Approximate values: calculated results with some random noise added.

Note on Si on B's site next to a vacancy of N in h-BN (P63/mmc) (remark: Si_B–v_N(0) has rearranged away from the named sites): association energy (neutral pair from neutral constituents, positive means attraction) with approximate HSE06 is 4.30 eV.
This section concerns an oxygen substitutional on sulfur next to a rhenium substitutional on tungsten in tungstenite (tungsten disulfide) (P6₃/mmc, no. 194) (remark: the donor level of Re_W is probably too deep), whose association energy (neutral pair from neutral constituents, positive means attraction) in approximate HSE06 is about 0.1 eV.
Based on approximate HSE06, the association energy (neutral pair from neutral constituents, positive means attraction) for Ga on Al's site next to Ti on Al's site in wurtzite AlN (P63mc) is estimated at -0.09 eV.
Approximate HSE06 predicts the association energy (neutral pair from neutral constituents, positive means attraction) for a vacancy of O next to a vacancy of Zn in wurtzite ZnO (P63mc) to be about 4.36 eV.
The association energy (neutral pair from neutral constituents, positive means attraction) that approximate HSE06 assigns to an aluminum substitutional on zirconium next to an yttrium substitutional on hafnium in ordered Hf₀.₅Zr₀.₅O₂ (Pc, no. 7, alloy with ordered site occupancy) is 1.25 eV.
Next is an aluminum substitutional on silicon next to an aluminum substitutional on silicon in zircon-type hafnium silicate, where approximate HSE06 puts the association energy (neutral pair from neutral constituents, positive means attraction) at about 1.31 eV.
Applied to an aluminum substitutional on silicon next to a silicon-on-nitrogen antisite defect in β-silicon nitride, approximate HSE06 gives the association energy (neutral pair from neutral constituents, positive means attraction) as about 2.90 eV.
The approximate HSE06 prediction for the association energy (neutral pair from neutral constituents, positive means attraction) of Ge on Ga's site next to In on Ga's site in β-Ga2O3 (C2/m) is about -0.51 eV.
[approximate HSE06] The association energy (neutral pair from neutral constituents, positive means attraction) for N on O's site next to Na on Mg's site in MgO (Fm-3m) is about 1.1 eV.
